# Estimates from a network trained on simulations for possibly hypothetical materials

[ML-r²SCAN] amorphous Co54Si40P6 (remark: a learned potential made the glass): E_form = -0.24 eV/atom
[ML-HSE] CaAl2Si2 (space group P4/mbm): estimated bandgap energy = 0.00 eV
[ML-HSE] Na3LiZrO4 (space group Cmcm): ion-clamped dielectric constant = 2.67
[ML-r²SCAN] largely disordered RuC on amorphous ZrO2 with 4.5 O/nm² between them (remark: a learned potential made the glass): unrelaxed work of separation = 3.01 J m-2
[ML-r2SCAN with HSE06 band edges] ScAl7N8 (space group Cm), calcium-on-scandium substitution, at the allowed chemical potentials that minimize its formation energy (remark: further charges may be stable): defect formation energy E^f for a mid-gap Fermi level = 1.68 eV
[ML-r2SCAN+rVV10 with HSE06 band edges] MoSeS (space group P63mc), N on S's site (remark: further charges may be stable): (0/+) level relative to the valence band maximum = 0.01 eV
[ML-r2SCAN+rVV10] monolayer PtTe2 on TaC(100): unrelaxed work of separation W_sep = 0.96 J m-2
[ML-r2SCAN with HSE06 band edges] film of HfSn on β-Ga2O3(010) (remark: this method failed a lab check): Schottky barrier Φn = 0.07 eV
[ML-r2SCAN+rVV10 with HSE06 band edges] Fd-3m Bi2Ru2O7(111) deposited on Ia-3 Pr2O3(100) (remark: this method failed a lab check; 4f levels left out): Schottky barrier Φn = 2.42 eV
[ML-r2SCAN with HSE06 band edges] film of WSi2 on 4H-SiC(000-1) (remark: this method failed a lab check): Schottky barrier Φn = 1.54 eV
[ML-HSE06+SOC] junction between HgMgS (6.25% Hg) and SiGe (65.625% Ge) (substrate: Si0.75Ge0.25(001)) (remark: this method failed a lab check): conduction-band offset (Si0.34375Ge0.65625 minus Hg0.0625Mg0.9375S) = -0.07 eV
[ML-GGA-PBEsol] MoSiAl2B2 (space group Amm2): formation enthalpy = -0.24 eV/atom
[ML-r2SCAN+rVV10] BeRh2Se4 (space group Fd-3m), (111) surface: specific surface energy = 1.05 J m-2
[ML-r2SCAN+rVV10] glassy Si0.72B0.28O0.589N0.847 (remark: a learned potential made the glass): density = 2.57 g/cc
[ML-r²SCAN] GaF3 (space group Fd-3m): static relative permittivity = 5.08
[ML-r2SCAN+rVV10] PbO bilayer (remark: this method failed a lab check): separation energy per unit area = 0.352 J m-2
[ML-r2SCAN+rVV10] Hf2TeSe (space group P-6m2): compression modulus = 125 GPa
[ML-r2SCAN+rVV10] Tl2Cd5Se8 (space group I-4m2): modulus of rigidity (G) = 13.9 GPa
[ML-r2SCAN+rVV10] amorphous Al43Hf35Ir22 oxide (remark: a learned potential made the glass): E_form = -3.06 eV/atom
[ML-r2SCAN+rVV10 with HSE06 band edges] Fm-3m Ar(100)/F-43m AlSb(110) heterointerface: valence-band offset (Ar minus AlSb) = -6.04 eV
[ML-r2SCAN+rVV10 with HSE06 band edges] Pnma SrCO3(100) on Pcca BiGaO3(001), fit 2: valence-band offset (SrCO3 minus BiGaO3) = -0.77 eV
[ML-HSE] HfTi2O5 (space group C2/m): estimated bandgap energy = 1.74 eV
[ML-r2SCAN+rVV10 with HSE06 band edges] monolayer SnSe2 on TaS2 (remark: this method failed a lab check): Schottky barrier Φn = 0.92 eV
[ML-r2SCAN+rVV10 with HSE06 band edges] Pna2_1 BeSiN2(010)/I4/mmm Ba2ZnN2(001) heterointerface: valence-band offset (BeSiN2 minus Ba2ZnN2) = -2.19 eV